Learned estimates of DFT results for known or invented materials (not calculations):

Within ML-r2SCAN+rVV10, a neutral Te vacancy defect in rhombohedral MgCd₄Te₅ (R3m) (tellurium chemical potential at its upper limit) is found to have a formation energy of 2.73 eV. A neutral O vacancy defect in triclinic YIn₃O₆ (P1) (oxygen chemical potential at its upper limit) was studied in ML-r2SCAN, where its formation energy equals 4.26 eV. A neutral S vacancy defect in hexagonal BaMnS₃ (P6₃/mmc) (sulfur chemical potential at its upper limit) was studied in ML-r2SCAN, where its formation energy equals 0.87 eV. A neutral Ag vacancy in CrAgRh6 (P4/mmm) (Ag-rich) was studied in ML-r2SCAN, where its formation energy equals 1.28 eV. A neutral S vacancy defect in monoclinic AgAsS₃ (C2/m) (sulfur chemical potential at its upper limit) was studied in ML-r2SCAN, where its formation energy equals 0.38 eV. A neutral W vacancy defect in tetragonal Mg₄WRh₅ (P4/mmm) (tungsten chemical potential at its upper limit) was studied in ML-r2SCAN, where its formation energy equals 1.71 eV. Within ML-PBEsol, a neutral O vacancy in Ca4NdO5 (I4/m) (O-rich) is found to have a formation energy of 6.82 eV. Within ML-r2SCAN, a neutral O vacancy defect in triclinic CaHf₇O₁₅ (P1) (oxygen chemical potential at its upper limit) is found to have a formation energy of 6.28 eV. Within ML-r2SCAN, a neutral La vacancy defect in orthorhombic Ca₂LaO₂(AsO₄) (Cmc2₁) (lanthanum chemical potential at its upper limit) is found to have a formation energy of 13.60 eV. Within ML-r2SCAN, a neutral Al vacancy defect in orthorhombic MgAlRhO₄ (Imma) (aluminum chemical potential at its upper limit) is found to have a formation energy of 9.20 eV. Within ML-r2SCAN, a neutral Ti vacancy in TiCr5Sb3 (P21/m) (Ti-rich) is found to have a formation energy of 0.99 eV. Within ML-r2SCAN, a neutral O vacancy in SrPbGeO4 (Cmcm) (O-rich) is found to have a formation energy of 3.66 eV. A neutral Zn vacancy in Ac2Ir3Zn (Fmmm) (Zn-rich) was studied in ML-r2SCAN, where its formation energy equals 1.65 eV. A neutral Fe vacancy defect in monoclinic FePd₈Al₂ (C2/m) (iron chemical potential at its upper limit) was studied in ML-r2SCAN, where its formation energy equals 1.29 eV. Within ML-r2SCAN, a neutral Ag vacancy in Ti2AgSn (I4/mmm) (Ag-rich) is found to have a formation energy of 1.07 eV. Within ML-r2SCAN, a neutral Zr vacancy defect in B19 ZrPd (zirconium chemical potential at its upper limit) is found to have a formation energy of 2.20 eV. Within ML-r2SCAN, a neutral N vacancy defect in monoclinic Sr₁₂GeP₃N₄ (Pm) (nitrogen chemical potential at its upper limit) is found to have a formation energy of 0.42 eV. A neutral N vacancy in Sr3BiN (Pm-3m) (N-rich) was studied in ML-r2SCAN+rVV10, where its formation energy equals 2.46 eV. Within ML-r2SCAN, a neutral Ru vacancy defect in hexagonal GaRu₃ (P6₃/mmc) (ruthenium chemical potential at its upper limit) is found to have a formation energy of 0.85 eV. Within ML-r2SCAN, a neutral Ir vacancy defect in cubic V₃Ir (Fm3̄m) (iridium chemical potential at its upper limit) is found to have a formation energy of 5.01 eV. A neutral N vacancy defect in orthorhombic Hf₂TiN (Immm) (nitrogen chemical potential at its upper limit) was studied in ML-r2SCAN, where its formation energy equals 4.46 eV. A neutral O vacancy in SrMo4O12 (Im-3m) (O-rich) was studied in ML-r2SCAN+U, where its formation energy equals 4.00 eV. Within ML-r2SCAN+U, a neutral Cr vacancy defect in tetragonal CrRhTiO₆ (P4₂nm) (chromium chemical potential at its upper limit) is found to have a formation energy of 8.11 eV. A neutral Ni vacancy defect in orthorhombic MgNiIn₂ (Cmcm) (nickel chemical potential at its upper limit) was studied in ML-r2SCAN, where its formation energy equals 0.64 eV. A neutral Ag vacancy defect in cubic Ag₃Sn₃Pt₂As₆ (I4̄3m) (silver chemical potential at its upper limit) was studied in ML-r2SCAN, where its formation energy equals 0.48 eV. Within ML-r2SCAN, a neutral N vacancy defect in rhombohedral Ba₆UW₂N₁₀ (R3̄c) (nitrogen chemical potential at its upper limit) is found to have a formation energy of 2.47 eV. Within ML-r2SCAN+rVV10, a neutral Ag vacancy in AgZn2AlO4 (I-4) (Ag-rich) is found to have a formation energy of 0.95 eV. A neutral O vacancy defect in rhombohedral HgCd₃Na₄O₁₄ (R3̄m) (oxygen chemical potential at its upper limit) was studied in ML-HSE06, where its formation energy equals -0.11 eV. Within ML-r2SCAN+rVV10, a neutral Ca vacancy defect in rhombohedral CaGa₂As₂ (R3̄m) (calcium chemical potential at its upper limit) is found to have a formation energy of 2.33 eV. A neutral Ca vacancy in Ca2Cu9Pt3 (C222) (Ca-rich) was studied in ML-r2SCAN, where its formation energy equals 3.25 eV. Within ML-r2SCAN+U, a neutral O vacancy defect in monoclinic SrCaO₃ (C2/m) (oxygen chemical potential at its upper limit) is found to have a formation energy of 0.99 eV. A neutral O vacancy in Na4IrO5 (I4) (O-rich) was studied in ML-r2SCAN, where its formation energy equals 2.21 eV.